# Surrogate-model predictions for known or invented materials (not simulated directly)

When the (100) cubic Cs2ZrMoO6 surface (Fm-3m) is calculated with ML-r²SCAN, the surface energy is 0.55 J/m².
We ran ML-r2SCAN+rVV10 on the (111) face of tetragonal VO(PO4) (P42/mbc) and found that its surface energy is 0.75 J/m².
When the (001) orthorhombic Sm3Mn surface (Pnma) is calculated with ML-r²SCAN, the surface energy is 0.98 J/m².
When the (001) surface of LaIrSn5 (P4/mmm) is calculated with ML-r²SCAN, the surface energy is 0.59 J/m².
We ran ML-r²SCAN on the (010) surface of CrFe5Rh6 (Immm) and found that its surface energy is 2.28 J/m².
We ran ML-r²SCAN on the (105) tetragonal ordered In0.5Al0.5F2 surface (I4/mcm) and found that its surface energy is 0.32 J/m².
We ran ML-r2SCAN+rVV10 on the (111) surface of Ba2IrHfO6 (P2) and found that its surface energy is 1.58 J/m².
We ran ML-r²SCAN on the (212) tetragonal Ta3Mn surface (P4/mmm) and found that its surface energy is 3.01 J/m².
We ran ML-r²SCAN on the (0001) hexagonal RhAu3Si2 surface (P-6m2) and found that its surface energy is 0.84 J/m².
When the (031) surface of Sr2Pt8P (Amm2) is calculated with ML-r²SCAN, the surface energy is 1.44 J/m².
We ran ML-r²SCAN on the (12-1) monoclinic PbMg7Be16S24 surface (Pm) and found that its surface energy is 0.55 J/m².
We ran ML-r2SCAN+rVV10 on the (10-14) rhombohedral NaLaTe2 surface (R-3m) and found that its surface energy is 0.42 J/m².
When the (001) monoclinic CuV3O8 surface (Cm) is calculated with ML-r²SCAN, the surface energy is 0.37 J/m².
When the (110) surface of CaLaCuGaO5 (Cm) is calculated with ML-r²SCAN, the surface energy is 1.16 J/m².
When the (0001) rhombohedral Zr2IrAl3 surface (R-3m) is calculated with ML-r²SCAN, the surface energy is 2.02 J/m².
We ran ML-r²SCAN on the (011) triclinic Ti8MnNb6Co3 surface (P-1) and found that its surface energy is 2.23 J/m².